Rough figures, taken from calculations and perturbed at random.

For B for Si in the film (site 4, with 3 Ti, 2 Ge and 2 Si as neighbours) at a contact of amorphous Ti0.50(Si,Ge)0.50 on Si0.5Ge0.5, sample 4, we find the approximate r2SCAN (VASP, relaxed) segregation energy from the bulk to be about -0.31 eV.
If you need the energy relative to the main interface site (as an interstitial, in the interior of Si0.75Ge0.25) for interstitial hydrogen at the interface of Si0.75Ge0.25 grown on (110)-oriented silicon (1.19×10¹⁴ cm⁻²) (remark: the alloy is an ordered stand-in), approximate hybrid DFT (HSE06) gives -0.02 eV.
For the metastable transition level above valence band (0/-1) of Si_Hf-N_O in polar orthorhombic HfO2 (Pca21), approximate hybrid DFT (HSE06) yields 2.29 eV.
What does approximate DFT (r2SCAN) give for the partition energy (inside Si0.75Ge0.25 less inside Si) of a substitutional C impurity (Ge or Si site) at the Si0.75Ge0.25-on-Si(001) interface (1.69×10¹⁴ cm⁻²) (remark: the alloy is an ordered stand-in)? about 0.03 eV.
For Mo migration by the vacancy mechanism in Nb (Im-3m, bcc, on Nb's site, paired with a vacancy of Nb), approximate DFT (r2SCAN) gives the migration barrier (in all three dimensions) as 1.3 eV.
Approximate r2SCAN+rVV10 with HSE06 band edges | Pm-3m LuPd(110) on P-4m2 AlInAs2(112) [zincblende (110)] (remark: this method failed a lab check: a barrier's change between two metals on one substrate) | hole barrier | 0.91 eV
Density functional theory with approximate r2SCAN+rVV10 puts the work of separation for the hexagonal carbon(0001)/zirconium(0001) interface at 1.7 J/m².
We consider Fe solute in Cu at 450 K, for which the approximate DFT (r2SCAN) segregation energy at the deepest site is about -0.03 eV.
Note that the approximate r2SCAN+rVV10 with HSE06 band edges electron barrier from the lower sheet into the upper for a hafnium trisulfide/germanium monosulfide van der Waals heterostructure is -1.63 eV.
For a system consisting of a Σ3(111) grain boundary in Rh with H in hole 1, the approximate LDA (Quantum ESPRESSO, on a learned potential's structure, grain ang: 16, mesh ang: 48) segregation energy per defect is -0.2 eV.
With the approximate DFT (r2SCAN) functional, the energy relative to the main interface site (as an interstitial, in the interior of Si) for Cu as an interstitial at the interface of GaP on Si(001) (1.69×10¹⁴ per cm²) works out to about 0.0 eV.
